A fitted model's guesses for known or invented materials (not calculations):

We ran ML-HSE on a Cu-on-Gd antisite defect in CuGdS2 [P21/c] (remark: further charges may be stable) and found that its (-/0) CTL above the VBM is 0.16 eV.

We ran ML-HSE on S incorporated on the F sublattice in Zn2K3F7 [I4/mmm] (remark: further charges may be stable) and found that its (-/0) CTL above the VBM is 3.21 eV.

When Ga incorporated on the Zn sublattice in SnZnLu2O6 [R3] is calculated with ML-r²SCAN with HSE06 band edges (remark: further charges may be stable), the (-/0) CTL above the VBM is 4.29 eV.

We ran ML-r²SCAN with HSE06 band edges on N incorporated on the O sublattice in β-BeO (remark: further charges may be stable) and found that its (-/0) CTL above the VBM is 3.05 eV.

We ran ML-r²SCAN+rVV10 with HSE06 band edges on F incorporated on the Se sublattice in Al2Ag2TeSe3 [C2] (remark: further charges may be stable) and found that its (-/0) CTL above the VBM is 1.50 eV.

We ran ML-r²SCAN with HSE06 band edges on Sb on O's site in MgAl2O4 [Pnma] (remark: further charges may be stable) and found that its (-/0) CTL above the VBM is 4.21 eV.

We ran ML-HSE on Co incorporated on the Bi sublattice in ScBiS3 [Cmcm] (remark: further charges may be stable) and found that its (-/0) CTL above the VBM is 0.24 eV.

We ran ML-r²SCAN with HSE06 band edges on As incorporated on the S sublattice in InZn3AgS5 [P1] (remark: further charges may be stable) and found that its (-/0) CTL above the VBM is 0.88 eV.

When Zn on Ti's site in CaGeTiO5 [C2/c] is calculated with ML-DD-RSH-CAM (remark: further charges may be stable), the (-/0) CTL above the VBM is 2.22 eV.

When Eu on Sb's site in ScSbTe3 [Pnma] is calculated with ML-r²SCAN+rVV10 with HSE06 band edges (remark: further charges may be stable), the (-/0) CTL above the VBM is 0.29 eV.

When an O-site vacancy in SrAlBO3F2 [P-62c] is calculated with ML-r²SCAN with HSE06 band edges (remark: further charges may be stable), the (-/0) CTL above the VBM is 7.53 eV.

We ran ML-DD-RSH-CAM on Li incorporated on the Sr sublattice in SrV2O6 [Ama2] (remark: further charges may be stable) and found that its (-/0) CTL above the VBM is 2.14 eV.